Surrogate-model predictions

[ML-predicted HSE06] α-quartz SiO2, Ga on O's site next to N on O's site: binding energy (positive if they attract) (Ga_O(+3) + N_O(+1) → Ga_O–N_O(+4)) = 1.22 eV
[ML-predicted HSE06] cubic BAs (space group F-43m), vacancy left by a missing B atom next to Zn substituting for B: energy gain upon Zn_B(-1) + v_B(-1) → Zn_B–v_B(-2) = 0.25 eV